A fitted model's guesses for real and hypothetical materials (not first-principles results)

amorphous CoTaB (atomic ratio Co:Ta:B = 68:13:19) | ML-r2SCAN (remark: a learned potential made the glass) | gravimetric density: 10.28 g/cc
AgGa<sub>4</sub>P<sub>3</sub>Se<sub>2</sub> (R-3m), v<sub>Ag</sub><sup>0</sup>, Ag-rich growth conditions | ML-r2SCAN | formation energy: -0.02 eV